Estimated by a model fitted to DFT

Q: What does ML-predicted r2SCAN give for Sr_i carrying total charge +2 in wurtzite ZnO?
A: The migration enthalpy is 0.64 eV.

Q: What does estimated HSE06 give for a complex of a Sc_Hf substitution and an extra, interstitial N atom in ferroelectric orthorhombic HfO2?
A: The binding energy with pair and constituents neutral is 2.27 eV.

Task: estimate the ML-HSE06 result for the Ga-on-O substitution immediately neighbouring K at an interstitial site in rutile GeO2 [P42/mnm].
Answer: Fermi-level-dependent binding energy at the conduction band's bottom 0.73 eV

Task: estimate the estimated HSE06 result for diffusing Sc interstitials with charge +3 in AlN (wurtzite).
Answer: migration enthalpy 1.71 eV

Task: estimate the estimated HSE06 result for the 1NN complex of As substituting for Al with one Fe atom in place of a host Al atom in alpha-Al2O3 (remark: shallow levels aren't counted).
Answer: transition level above valence band (+3/+2) 0.27 eV

Task: estimate the estimated HSE06 result for a complex of silver at a lanthanum site and substitutional zirconium on the lanthanum sublattice in hexagonal La2O3 (remark: shallow levels aren't counted).
Answer: ε(0/-1) measured down from the conduction band edge 4.14 eV

Q: What does ML-estimated HSE06 give for a nearest-neighbor pair of a sodium atom at an interstitial site and a copper atom at an interstitial site in zircon-type HfSiO4 (remark: shallow levels aren't counted)?
A: The transition level for +2/0 relative to the VBM is 5.12 eV.

Q: What does estimated HSE06 give for Si substituting for B paired with a F interstitial in BN [F-43m]?
A: The binding energy in the neutral charge state is 5.7 eV.

Task: estimate the surrogate HSE06 result for the Cl_i-Co_i complex in silicon (remark: shallow levels aren't counted).
Answer: energy of the +2/+1 transition below the conduction band bottom 0.57 eV

Task: estimate the ML-HSE06 result for Cl on Te's site next to Ti on Zn's site in zinc-blende ZnTe.
Answer: binding energy for all-neutral constituents 1.05 eV

Q: What does ML-HSE06 give for Be on the Al site paired with an Al_i interstitial in zinc-blende AlAs [F-43m] (remark: shallow levels aren't counted)?
A: The ε(+2/0) − E_V is 1.36 eV.

Task: estimate the surrogate r2SCAN result for the As_O–V_O complex carrying total charge +1 in In2O3 [Ia-3] (bixbyite).
Answer: migration barrier 2.24 eV

Q: What does ML-predicted HSE06 give for Hf replacing a Ga atom paired with a Cr_i interstitial in β-Ga2O3?
A: The binding energy (positive if they attract) (between neutral defects) is 0.13 eV.

Task: estimate the ML-HSE06 result for the Cd_Si-Mn_Si pair in β-Si3N4 (remark: shallow levels aren't counted).
Answer: thermodynamic -2/-3 level above the valence band 3.4 eV

Q: What does surrogate HSE06 give for the first-neighbour pair formed by an extra Co atom between lattice sites and the Fe_i defect in cubic Y2O3 [Ia-3] (remark: shallow levels aren't counted)?
A: The depth of the +2/+1 level below the CBM is 2.26 eV.

Task: estimate the estimated HSE06 result for F substituting for O immediately neighbouring one Sr atom in place of a host Sn atom in cassiterite (SnO2).
Answer: energy gain upon F_O(+1) + Sr_Sn(+1) → F_O–Sr_Sn(+2) 0.62 eV

Task: estimate the ML-estimated HSE06 result for Hf substituting for Si as a nearest neighbour of a single P atom replacing C in 4H-SiC [P63mc].
Answer: association energy for Hf_Si(0) + P_C(+1) → Hf_Si–P_C(+1) 0.05 eV

Task: estimate the estimated r2SCAN result for the Ti interstitial, q = +1 in InP [F-43m] (zinc-blende).
Answer: migration barrier 1.3 eV

Task: estimate the surrogate HSE06 result for the C_Zr-O_i pair in monoclinic ZrO2.
Answer: binding energy (positive if they attract) (C_Zr(0) + O_i(-2) → C_Zr–O_i(-2)) 1.23 eV

Task: estimate the ML-r2SCAN result for interstitially diffusing Si, q = -2 in Cu2O [Pn-3m] (cuprite).
Answer: diffusion barrier 0.55 eV

Q: What does ML-estimated HSE06 give for N at an interstitial site adjacent to the H interstitial in α-quartz SiO2?
A: The binding energy in the neutral charge state is 5.21 eV.

Task: estimate the ML-estimated r2SCAN result for vacancy-mediated Te diffusion in Si2N2O [Cmc21] (orthorhombic, on N's site, paired with a vacancy of N, charge 0).
Answer: activation energy for migration 4.6 eV

Q: What does estimated HSE06 give for the O_As-Ni_i pair in zinc-blende GaAs?
A: The charge-neutral pair binding energy is 0.57 eV.

Task: estimate the surrogate HSE06 result for N on Ge's site next to Zn on Ge's site in Ge-I.
Answer: binding energy for all-neutral constituents 1.72 eV

Q: What does ML-HSE06 give for substitutional Ag on the Zr site directly beside Ag occupying one Zr site in Hf0.5Zr0.5O2 in hafnia's polar orthorhombic form, with Hf and Zr in alternate (001) planes (remark: shallow levels aren't counted)?
A: The transition level below conduction band (-4/-5) is 3.12 eV.

Q: What does surrogate HSE06 give for the nearest-neighbour pair of the Mn_i defect and substitutional I on the P site in zinc-blende GaP?
A: The neutral binding energy is 0.56 eV.

Task: estimate the estimated HSE06 result for migration of interstitial rhenium in SrTiO3 [I4/mcm] (tetragonal, charge +3).
Answer: migration barrier 2.1 eV

Task: estimate the ML-predicted HSE06 result for vanadium (V, which isn't a vacancy) on C's site next to interstitial Li in C [Fd-3m] (remark: shallow levels aren't counted).
Answer: trap level Et − Ev (+/0) 2.57 eV

Task: estimate the surrogate HSE06 result for the nearest-neighbour pair of substitutional As on the O site and Nb occupying one Ti site in rutile TiO2.
Answer: neutral-state association energy 1.43 eV

Q: What does ML-HSE06 give for migration of interstitial Br in ZnSe [F-43m] (zinc-blende, charge +1)?
A: The migration energy is 0.65 eV.

Task: estimate the estimated HSE06 result for As on La's site next to B on La's site in rhombohedral LaAlO3 (remark: shallow levels aren't counted).
Answer: (-2/-4) level measured from the valence band maximum 4.49 eV

Task: estimate the ML-estimated HSE06 result for silver at a zinc site paired with molybdenum substituting for zinc in zinc-blende ZnS (remark: shallow levels aren't counted).
Answer: 0/-1 charge-state transition energy above the VBM 2.26 eV